Estimated by a model fitted to DFT

I4/mcm W2B(101) on P63mc MoN(10-11) was studied in surrogate r²SCAN+rVV10, where its W_sep equals 5.2 J m-2.